Estimates, from a fitted model

For each compound: ML-estimated bulk modulus [GPa]; ML-estimated formation enthalpy [eV/atom]; ML-estimated melting temperature T_m [K]; ML-estimated Young's modulus [GPa]
Sc₇Br₁₀ is 29.4, -1.71, 1158, 44.1
Ni₁.₈Co₀.₂P is 187, -0.53, 1360, 175
MoSn is 139, -0.01, 1716, 198
TiGa₂O₅ is 170, -2.60, 1767, 218
Sn₂₁H₁₄O₂₀F₁₆ is 22.9, -1.60, 627, 30.7
Tl₁.₉B₀.₁WO₄ is 26.9, -1.70, 862, 28.1
Mo₃As₇ is 153, -0.27, 1648, 220
Ru₇C₃ is 312, 0.10, 1871, 307